# Properties predicted by machine learning for possibly hypothetical materials

ML-r2SCAN meta-GGA gives LaYAlInS6 [#15] an electronic permittivity by r2SCAN of 5.90. ML-r2SCAN meta-GGA gives NaSn3As3 [Cmc21] an electronic permittivity by r2SCAN of 11.6. ML-r2SCAN meta-GGA gives K24Ta7NbO32 [P4122] an electronic permittivity by r2SCAN of 2.78. ML-r2SCAN meta-GGA predicts that ordered In0.125Al0.875Sb [#2] has an electronic permittivity by r2SCAN of 10.7. ML-HSE06 hybrid DFT gives Li2CrCo4C3O13 [R-3] an electronic permittivity of 3.43. ML-r2SCAN meta-GGA gives Hf2MgB14O6 [P-1] an electronic permittivity of 7.40. ML-r²SCAN and r²SCAN+rVV10 predicts that Ca5Zn2As2P10 [#4] has an electronic permittivity of 9.5. ML-r2SCAN meta-GGA gives Mg2SnGeI4 [#2] an electronic permittivity by r2SCAN of 6.66. ML-HSE06 hybrid DFT predicts that SrMnS2 [#6] has an electronic permittivity of 4.91. ML-HSE06 hybrid DFT predicts that CaCu2S2 [#141] has an electronic permittivity of 5.77. ML-HSE06 hybrid DFT predicts that TlP3IrAuS7 [#4] has an electronic permittivity of 6.52. ML-HSE06 hybrid DFT gives RaLa2PoH4S [Cmcm] an electronic permittivity of 6.44.